Machine-learning estimates for real and hypothetical materials (not simulated directly)

Q: What does ML-DFT-r2SCAN give for the (130) facet of orthorhombic Mn$_2$O$_3$ (No. 43)?
A: The surface energy σ is 0.97 J/m^2.

Q: What does ML-r²SCAN+rVV10 give for a-Sn$_{0.71}$Zr$_{0.21}$Ta$_{0.08}$O$_{2.04}$ (remark: a learned potential made the glass)?
A: The formation energy per atom is -2.24 eV atom⁻¹.

Q: What does ML-HSE06 + SOC give for the AlAs/AlAs$_{1-x}$P$_x$ (x = 0.1875) heterojunction on GaAs$_{0.875}$Sb$_{0.125}$(001) (remark: this method failed a lab check)?
A: The E$_v$(first layer) - E$_v$(second layer) is 0.04 eV.

Q: What does ML-DFT-r2SCAN give for GaN (10$\bar{1}$0) covered by ScIr$_2$?
A: The γ$_{int}$ is 0.97 J/m^2.

Task: estimate the ML-DFT-r2SCAN result for Mg2Ti9Zn3 (C222).
Answer: unscreened plasma frequency 1.78 eV

Task: estimate the ML-DFT-r2SCAN result for H-terminated diamond (110) covered by Ti$_3$SiC$_2$.
Answer: γ$_{int}$ -0.07 J/m^2

Task: estimate the ML-HSE06 + SOC result for the In$_x$Ga$_{1-x}$P (x = 0.6875)/Si$_{1-x}$Ge$_x$ (x = 0.96875) heterojunction on Ge(110) (remark: this method failed a lab check).
Answer: E$_c$(second layer) - E$_c$(first layer) -0.10 eV

Task: estimate the ML-r²SCAN+rVV10 result for Rb6PtGe2S8 (P-1).
Answer: lattice contribution to the thermal conductivity at 300 K (directional average, single isotope per element, r2SCAN + BTE) 0.59 W/(m K)